Machine-learned estimates follow: all values approximate what the named method would give, and none is a calculation or measurement. Some random noise has been added.

For the complex formed when an interstitial hafnium atom joins the vacancy-dopant cluster Zn3V in diamond cubic Si (#227), estimated HSE06 gives the interstitial binding energy (relative to the existing neutral cluster and a distant neutral interstitial, positive if bound) as 2.4 eV.
Applied to a complex of Br replacing O and H replacing O in cubic indium oxide, estimated HSE06 gives the binding energy (positive if they attract) (between neutral defects) as 0.7 eV.
Estimated dopant segregation energy for an extra zinc atom between lattice sites at the boundary between Si(100) and a film of a-SnO2 (remark: an idealized interface; a learned potential made the glass) (estimated r2SCAN): about -2.7 eV.
Within the estimated HSE06 approximation, the Eb for neutral pair from neutral constituents (energy released on pairing) for Be on W's site next to Te on Se's site in 2H-WSe2 (P63/mmc) takes the value 0.7 eV.
Next is a substitutional cobalt impurity at the silicon site complexed with interstitial platinum in zincblende Si0.5Ge0.5 (compositionally ordered alloy), where estimated HSE06 puts the binding energy for neutral defects (energy cost of separating the pair) at 1.5 eV.
In the case of the Mo_i defect at an interface site in the Ir2Si (Co2Si type)/Ge(100) stack (remark: an idealized interface), the interface segregation energy from estimated r2SCAN is -2.82 eV.
Note that the estimated HSE06 binding energy (positive if they attract) (between neutral defects) for a S<sub>As</sub>-Mo<sub>Al</sub> pair in aluminum arsenide (AlAs) is 0.6 eV.
The short answer is that the estimated HSE06 binding energy (neutral pair from neutral constituents, isolated defects minus complex) for a vacancy of O next to Ni on Si's site in Si2N2O (Cmc21) is 4.17 eV.
With the estimated r²SCAN+rVV10 functional, the film-substrate work of separation (including relaxation, with the impurity remaining on the surface where it is more stable) for an overlayer of Ni(111) on rutile-type RuO2(100) with nitrogen at 1.8 atoms per nm² at the buried interface (remark: this method has passed no lab check, and failed one on pairs that react) works out to 2.42 J/m2.
The estimated r²SCAN+rVV10 value of the work of separation (relaxed, with the impurity staying on whichever surface gives the lower energy) for rhombohedral MoB2-type MoB2(10-14) covered first with 2.9 atoms/nm² of sulfur and then with Au(001) (remark: this method has passed no lab check, and failed one on pairs that react) is about 1.5 J/m2.
The estimated r²SCAN+rVV10 value of the impurity-modified work of separation for the Ir(111)/wurtzite-type ZnO(10-10) junction incorporating 9.9 atoms of chromium per square nanometre (remark: this method failed a lab check: a work of adhesion's change between two substrates) is 2.8 J/m2.
Estimated binding energy (neutral defects, energy cost of separating the pair) for the Y-O pair (Y_Si–Oᵢ) in zinc-blende Si₀.₅Ge₀.₅ (an ordered alloy) (estimated HSE06): 1.4 eV.
Question: For the Li(110)-on-wurtzite-type AlN(11-20) interface carrying nitrogen at 1/4 monolayer coverage (remark: this method failed its lab check), what is the work of separation after relaxation in estimated r²SCAN+rVV10? Answer: 1.9 J/m2.
The binding energy (positive if they attract) (between neutral defects) obtained with estimated HSE06 for Fe on Ge's site next to vanadium on Si's site in zinc-blende SiGe (F-43m, an ordered alloy) is 2.6 eV.
The estimated r2SCAN result for the minimum segregation energy (interface minus semiconductor interior, at the most favourable site) of an interstitial molybdenum atom sitting between the a-HfSiO4 film and the Si(100) surface (remark: an idealized interface; a learned potential made the glass) is about 0.43 eV.
